These calculated values have been blurred a little, so none is exact.

Evaluating the activation energy of diffusion for V_W-mediated Ru_W diffusion in wolfram with approximate r²SCAN gives 5.25 eV.
Q: What is the approximate r²SCAN with HSE06 band edges hole barrier for CuNi on amorphous HfO2 (remark: a learned potential made the glass; doubtful)? A: 3.77 eV.
We consider the Ca/InP(100) interface (remark: this method failed a lab check: a barrier's change between two contacts on one III–V crystal; this method failed a lab check: a barrier's change between two nitrides or other such compounds on Si or Ge), for which the approximate r²SCAN with HSE06 band edges electron barrier is -0.05 eV.
Method: approximate HSE; property: binding energy (positive if they attract) (between neutral defects); structure: As on Si's site next to Sn on Ge's site in zinc-blende SiGe (F-43m, an ordered alloy) (remark: As_Si–Sn_Ge(+1) can rearrange into a lower defect; Sn_Ge(0) can rearrange into a lower defect); value: about 0.5 eV.
Property: migration barrier (along [0 0 1]); system: vanadium diffusing interstitially in orthorhombic disilicon dinitride oxide (+2 charge state, unpaired electrons: 3); approximate HSE value: about 0.62 eV.
Property: solute-vacancy binding energy (positive if they attract); system: V_Ru-mediated Pd_Ru diffusion in ruthenium metal; approximate r²SCAN value: about 0.2 eV.
The approximate r²SCAN upper bound on the migration barrier (within the (1 0 0) plane) for P migration by the interstitial mechanism in Si2N2O (Cmc21, orthorhombic, charge +1) is about 2.79 eV.
Method: approximate r²SCAN (VASP, unrelaxed); property: segregation energy from the bulk; structure: sample 10 of the junction between amorphous Ti₀.₅₀(Si,Ge)0.50 and the underlying Si₀.₅Ge₀.₅ with one S atom in an interstice of the film (site 3, coordination shell of 3 Ti, 1 Ge and 3 Si); value: 2.34 eV.
The binding energy (positive if they attract) (Ti_Hf(0) + v_Hf(0) → Ti_Hf–v_Hf(0)) that approximate r²SCAN assigns to Ti on Hf's site next to a vacancy of Hf in monoclinic HfO2 (P21/c) (remark: the host may rearrange around Ti_Hf–v_Hf(0); Ti_Hf–v_Hf can rearrange into a lower defect; the host may rearrange around v_Hf(0)) is 0.32 eV.
In approximate HSE06 (Ansatz, on a learned potential's structure, mesh ang: 24), the segregation energy per defect associated with a Ru (101̄2) grain boundary with C at interstitial site 3 and substitutional S at the tight site is about -0.97 eV.
The approximate r²SCAN value of the partition energy (inside In0.5Ga0.5P less inside GaAs) for Sc_Ga or Sc_In at the In₀.₅Ga₀.₅P/GaAs(001) interface (1.56×10¹⁴ per cm²) is -0.44 eV.
The approximate r²SCAN (VASP, relaxed) data give the shift of the electron barrier for the Sb dopant occupying Si site 2 in plane 1 of an amorphous Ti₀.₅₀Si₀.₅₀ contact to Si (2 Ti and 2 Si nearest neighbors, sample 10) as -0.08 eV.
For Al on C's site next to a vacancy of C in C (Fd-3m), the transition level above valence band (-1/-2) at the approximate r²SCAN level of theory is 2.16 eV.
